Properties predicted by machine learning for materials that may not exist (not calculations).

We ran ML-r²SCAN with HSE06 band edges on substitutional Sn on the Bi site in BiSb3O9 in P2_1/m, No. 11 (remark: further charges may be stable) and found that its transition level above valence band (0/-1) is 2.27 eV.
We ran ML-r²SCAN on Rb2CrSe2 in Ibam, No. 72 and found that its electronic permittivity by r2SCAN is 4.24.
We ran ML-HSE06+SOC on the junction between AlP0.4375As0.5625 and GaAs on a (001) AlAs0.9375Sb0.0625 substrate (remark: this method failed a lab check) and found that its electron barrier from the first layer into the second is 0.07 eV.
We ran ML-HSE06 on LiSrAl3N4 in P-1, No. 2 and found that its electronic permittivity is 4.45.
When MgHgTe2 in Cm, No. 8 (temperature: 300 K) is calculated with ML-r²SCAN+rVV10, the isotopically pure lattice thermal conductivity is 0.82 W/(m K).
When a-Se67As33 is calculated with ML-r²SCAN+D3 (remark: a learned potential made the glass), the estimated gap without tail states is 1.66 eV.
When the amorphous SiO2/HfO2 interface modified by an oxide layer of 75 at.% Zr and 25 at.% Mg on a cation basis is calculated with ML-r²SCAN (remark: a learned potential made the glass; this method failed a lab check; the HfO2 is largely crystalline), the threshold shift is -0.137 V.
When a-HfO2-ZrO2-La2O3-TiO2 (38.2 mol% ZrO2, 12.4 mol% La2O3 and 11.2 mol% TiO2, balance HfO2) is calculated with ML-r²SCAN+rVV10 (remark: a learned potential made the glass), the formation energy is -3.70 eV/atom.
We ran ML-r²SCAN with hybrid band edges on a-Zr0.8Sc0.2O1.9 in contact with 1L WSe2 (remark: a learned potential made the glass; this method failed a lab check) and found that its electron barrier is 1.26 eV.
When the junction between KNbO3 and BaTi0.75Sn0.25O3 on a (001) KTa0.75Nb0.25O3 substrate is calculated with an ML model of a dielectric-dependent hybrid+SOC (remark: this method failed a lab check), the hole barrier from the first layer into the second is 0.11 eV.
When the (110) surface of Al2PS in P4/mmm is calculated with ML-r²SCAN, the work function is 3.86 eV.
We ran ML-RPBE on the Ta2VPt3(001) surface in Pmma, No. 51 and found that its adsorption energy of CO by RPBE is -1.41 eV.
We ran ML-HSE06+SOC on the junction between InAs and In0.5Ga0.5As0.875P0.125 on a (001) In0.25Al0.75As substrate (remark: this method failed a lab check) and found that its hole barrier from the first layer into the second is 0.24 eV.
We ran ML-r²SCAN on the (001) surface of KCaSCl in Pnma and found that its surface energy is 0.32 J/m2.
We ran ML-r²SCANh on K2W2O7 in C2, No. 5 (remark: without LO-TO splitting) and found that its top optical phonon is 971 cm-1.
We ran ML-r²SCAN on a-SiO2-MgO-Ta2O5-TiO2 (33.2 mol% MgO, 11.8 mol% TiO2 and 7 mol% Ta2O5, balance SiO2) (remark: a learned potential made the glass) and found that its estimated gap with tail states is 3.33 eV.
When BaZnCd2O2S2 in P3m1, No. 156 is calculated with ML-r²SCAN, the hole mass is 1.32 m_e.
We ran ML-r²SCAN on the Y2PdGe3(021) surface in Pmm2, No. 25 and found that its work function is 3.90 eV.
We ran ML-r²SCAN+rVV10 on Ba3LaScS6 in R-3c, No. 167 (temperature: 300 K) and found that its isotopically pure lattice thermal conductivity is 2.06 W/(m K).
We ran ML-r²SCAN on amorphous Ge55Si13S26Te6 (remark: a learned potential made the glass) and found that its static dielectric constant is 17.6.
When LiZrVCuO4 in C2/m, No. 12 is calculated with ML-r²SCAN+U+rVV10, the bulk modulus is 119 GPa.
When RbNa2P in Pmmn, No. 59 is calculated with ML-r²SCAN+rVV10, the estimated band gap is 0.66 eV.
We ran ML-r²SCAN+rVV10 on F-43m GaN(110) with a P6_3/mcm Ti5Si3(10-10) overlayer (remark: this method failed a lab check) and found that its work of separation is 3.54 J/m².
We ran ML-r²SCAN+U on Mg5Ta2V2Ga2O5 in Pnnm, No. 58 and found that its hole mass is 0.73 m_e.
When the RaIn2As2(10-10) surface in P6_3/mmc, No. 194 is calculated with ML-r²SCAN, the adsorption energy of S by r2SCAN is -0.84 eV.
When PtAl2 on diamond(111) is calculated with ML-r²SCAN with HSE06 band edges (remark: this method failed a lab check), the electron barrier is 4.48 eV.
When the junction between LaScO3 and BiSc0.75Al0.25O3 on a (001) CaSnO3 substrate is calculated with an ML model of a dielectric-dependent hybrid+SOC (remark: this method failed a lab check), the hole barrier from the first layer into the second is -0.95 eV.
When a-Ge38Te26Sb21Se15 is calculated with ML-r²SCAN with HSE06's shift (remark: a learned potential made the glass; this method failed a lab check), the estimated Tauc gap is 0.43 eV.
When a film of Cd3Ru on a-ZrO2, with 2 O/nm² at the interface is calculated with ML-r²SCAN (remark: a learned potential made the glass), the unrelaxed work of separation is 1.71 J/m².
When Rb5Ca2Cd3Sb4P in C2/m, No. 12 is calculated with ML-r²SCAN+rVV10, the energy of formation is -0.69 eV/atom.
When LaSc2Mn3Ga6 in P4_2/m, No. 84 is calculated with ML-r²SCAN, the shear modulus is 47.8 GPa.
When the CaCdBe(TeO4)F4(001) surface in I-4m2, No. 119 is calculated with ML-r²SCAN, the surface energy is 0.59 J/m2.